formula; symmetry; method; remark; result
Sr5Ta4Te15; P1; ML-r²SCAN + spin-orbit coupling; -; r²SCAN bandgap including SOC 0.20 eV
glassy zinc gallium germanium oxide (Ga/(Zn+Ga+Ge) = 0.26, Ge/(Zn+Ga+Ge) = 0.03); -; ML-r²SCAN with HSE06's shift; "a learned potential made the glass; this method failed a lab check"; refractive index n at λ = 633 nm 1.981
K2Fr2CeSe4; C2/m; ML-DFT-HSE06; -; estimated band gap in the presence of spin-orbit coupling 1.67 eV
Au₂O₈Ra₅; I4/mmm; ML-DFT-r2SCAN; -; electronic zero-frequency reflectivity R(0) 0.135
Na2LiBP2O8; P21/c; ML-DFT-r2SCAN; -; r2SCAN band gap without spin-orbit coupling 6.29 eV
(001)-oriented orthorhombic ErFeO₃ surface; -; ML-r²SCAN+U; -; position of filled surface states above the valence band edge 0.163 eV
Sr3B2N4; I4/mmm; ML-DFT-r2SCAN; -; universal anisotropy index A^U 1.81
Sr4Al7Cd2ClO16; P-1; ML-DFT-r2SCAN; -; elastic tensor component C33 156 GPa